film of Na(110) on tugarinovite-type MoO$_{2}$(010)
functional: ML-r²SCAN+rVV10
remark: this method failed a lab check
interfacial work of separation: 1.45 J/m2

Pb(001) on MoN(10−10) (δ-MoN structure)
functional: ML-r²SCAN+rVV10
remark: this method failed a lab check
interfacial work of separation: 0.92 J/m2

film of Cd(0001) on Mn5Si3-type Ti$_{5}$Si$_{3}$(10$\bar{1}$0)
functional: ML-r²SCAN+rVV10
remark: this method failed a lab check
interfacial work of separation: 1.80 J/m2

Mo(110) on LiYF4(112) (scheelite structure)
functional: ML-r²SCAN+rVV10
remark: this method failed a lab check
interfacial work of separation: 0.69 J/m2

film of Ti(0001) on B-type pentoxide-type Ta$_{2}$O$_{5}$(100)
functional: ML-r²SCAN+rVV10
remark: this method failed a lab check
interfacial work of separation: 3.49 J/m2

Ir(001) on C-ended W2C(110) (ζ-Fe2N structure)
functional: ML-r²SCAN+rVV10
remark: this method failed a lab check
interfacial work of separation: 4.46 J/m2

film of CuPd(110) on Re-ended rhenium diboride-type ReB$_{2}$(0001)
functional: ML-r²SCAN+rVV10
remark: this method failed a lab check
interfacial work of separation: 4.42 J/m2

film of CuAu(101) on MnP-type PdSi(011)
functional: ML-r²SCAN+rVV10
remark: this method failed a lab check
interfacial work of separation: 2.48 J/m2

Pt3Sn(111) on BaWO4(101) (scheelite structure)
functional: ML-r²SCAN+rVV10
remark: this method failed a lab check
interfacial work of separation: 0.59 J/m2

film of In(101) on scheelite-type SrMoO$_{4}$(001)
functional: ML-r²SCAN+rVV10
remark: this method failed a lab check
interfacial work of separation: 0.37 J/m2

film of W(110) on FeB-type ZrSi(210)
functional: ML-r²SCAN+rVV10
remark: this method failed a lab check
interfacial work of separation: 4.12 J/m2

film of Mo(110) on Ti-ended tetragonal perovskite-type PbTiO$_{3}$(100)
functional: ML-r²SCAN+rVV10
remark: this method failed a lab check
interfacial work of separation: 2.24 J/m2